Zn2CaO3 (space group P1), Ca vacancy (V_{Ca}) diffusion, ion charge: 2, path: the easiest / ML-HSE06 on a learned potential's paths / activation barrier for hopping 1.3 eV
LiTlCd2Se4 (space group I-42m) / ML-HSE06 / predicted E_g 1.5 eV
CaSmZrO5 (space group C2/c) / ML-r2SCAN+U / rigidity modulus 32 GPa
P5Pd2 (space group C2/c) / ML-r2SCAN / bare plasma frequency ω_pl 2.7 eV